Estimates, from a fitted model

ML-estimated atomic volume [Å³]
Tl-Tc compound Tl₃Tc: 23.8
Ca2Cu3S2O2: 14.61
Mn-Al-Co compound Mn₃.₉₆Al₁₁Co₀.₀₄: 14.34
CsIn(WO4)2: 19.65
Ca2S2Cl7: 26.6
Fe₃LiH₂As₄O₁₆: 11.48
sodium silver phosphide (Na₂AgP): 21.9
Dy5Ge12Co5Si6Fe4: 15.84